Surrogate-model predictions

tetragonal Y2BiO2(101) grown on hexagonal YSi2(11-20) / ML-estimated r²SCAN+rVV10 / ideal work of separation (W_sep): 1.2 J/m²
orthorhombic TiSi(210) grown on hexagonal YGa2(11-20) / ML-estimated r²SCAN+rVV10 / ideal work of separation (W_sep): 2.2 J/m²
orthorhombic CoGe2(201) grown on orthorhombic LaRh(010) / ML-estimated r²SCAN+rVV10 / ideal work of separation (W_sep): 2.3 J/m²
tetragonal TaO2(110) grown on cubic Rb2SnCl6(100) / ML-estimated r²SCAN+rVV10 (remark: this method failed a lab check: work of separation) / ideal work of separation (W_sep): 0.74 J/m²
cubic Ir(111) grown on hexagonal MnTe(0001) / ML-estimated r²SCAN+rVV10 (remark: this method failed a lab check: work of separation) / ideal work of separation (W_sep): 2.05 J/m²
tetragonal ThOS(001) grown on tetragonal MgAs4(100) / ML-estimated r²SCAN+rVV10 / ideal work of separation (W_sep): 0.28 J/m²
CdI2-type PdTe2(0001) grown on hexagonal Hf5Al3N(0001) / ML-estimated r²SCAN+rVV10 / ideal work of separation (W_sep): 2.37 J/m²
rhombohedral AlF3(11-20) grown on SnSe(010) (Cmcm) / ML-estimated r²SCAN+rVV10 / ideal work of separation (W_sep): 0.23 J/m²
Pnma SrHfO3(010) on R-3m NaInSe2(10-14) / ML-estimated r²SCAN+rVV10 / ideal work of separation (W_sep): 1.07 J/m²
rhombohedral Sb(01-15) grown on hexagonal BN(0001) / ML-estimated r²SCAN+rVV10 (remark: this method failed a lab check: work of separation) / ideal work of separation (W_sep): 0.24 J/m²
rhombohedral BaSnF6(01-12) grown on cubic SrF2(110) / ML-estimated r²SCAN+rVV10 / ideal work of separation (W_sep): 0.62 J/m²
cubic VH2(111) grown on bct In(001) / ML-estimated r²SCAN+rVV10 / ideal work of separation (W_sep): 1.17 J/m²
Pbam Ti9Se2(010) on Pm-3m TiRu(110) / ML-estimated r²SCAN+rVV10 / ideal work of separation (W_sep): 3.15 J/m²
full-Heusler Co2FeAl(111) grown on face-centered cubic Au(111) / ML-estimated r²SCAN+rVV10 / ideal work of separation (W_sep): 3.13 J/m²
cubic AuZn(110) grown on orthorhombic perovskite SrNbO3(100) / ML-estimated r²SCAN+rVV10 / ideal work of separation (W_sep): 1.96 J/m²
corundum-type Cr2O3(01-12) grown on hexagonal AlN(10-10) / ML-estimated r²SCAN+rVV10 / ideal work of separation (W_sep): 3.02 J/m²
I41/amd Sn(110) on Fm-3m Rb2O(111) / ML-estimated r²SCAN+rVV10 (remark: this method failed a lab check: work of separation) / ideal work of separation (W_sep): 0.45 J/m²
hexagonal WN(0001) grown on orthorhombic IrSi(101) / ML-estimated r²SCAN+rVV10 / ideal work of separation (W_sep): 5.09 J/m²
P63/mmc Ti3Al(0001) on Fm-3m TbAs(100) / ML-estimated r²SCAN+rVV10 / ideal work of separation (W_sep): 2.37 J/m²
Si2N2O(010) with a NiAl(110) overlayer / ML-estimated r²SCAN+rVV10 (remark: this method failed its lab check) / separation work: 1.98 J/m²
TaN(10-10) (P-62m) grown on tetragonal CuAl2(101) / ML-estimated r²SCAN+rVV10 / ideal work of separation (W_sep): 3.12 J/m²
Ta-terminated tungsten carbide-structured TaN(10−12) with a CuZn(110) overlayer / ML-estimated r²SCAN+rVV10 (remark: this method has passed no lab check, and failed one on pairs that react) / separation work: 3.35 J/m²
rhombohedral Y6WO12(10-11) grown on hexagonal BeO(11-20) / ML-estimated r²SCAN+rVV10 / ideal work of separation (W_sep): 1.37 J/m²
P-AuBr(001) grown on tetragonal NiF2(100) / ML-estimated r²SCAN+rVV10 / ideal work of separation (W_sep): 0.18 J/m²
L12 ScRh3(100) grown on orthorhombic Na3AgO2(001) / ML-estimated r²SCAN+rVV10 (remark: this method failed a lab check: work of separation) / ideal work of separation (W_sep): 1.27 J/m²
Fm-3m Rh(111) on F-43m InSb(111)A / ML-estimated r²SCAN+rVV10 (remark: this method failed a lab check: work of separation) / ideal work of separation (W_sep): 2.76 J/m²
cubic LaPt2(100) grown on L12 NbRh3(110) / ML-estimated r²SCAN+rVV10 / ideal work of separation (W_sep): 4.31 J/m²
Au(111) on LaInO3(100) (orthorhombic perovskite structure) / ML-estimated r²SCAN+rVV10 (remark: this method failed a lab check: a work of adhesion's change between two substrates) / separation work: 0.94 J/m²
hexagonal CuS(0001) grown on scheelite-type CaWO4(112) / ML-estimated r²SCAN+rVV10 (remark: this method failed a lab check: work of separation) / ideal work of separation (W_sep): 0.54 J/m²
tetragonal Ga2AsP(001) [zincblende (100)] grown on cubic CaS(100) / ML-estimated r²SCAN+rVV10 / ideal work of separation (W_sep): 0.85 J/m²
L12 VRh3(100) grown on trigonal TiTe2(0001) / ML-estimated r²SCAN+rVV10 / ideal work of separation (W_sep): 2.04 J/m²
polar orthorhombic ZrO2(100) grown on monoclinic BiVO4(010) / ML-estimated r²SCAN+rVV10 / ideal work of separation (W_sep): 2.23 J/m²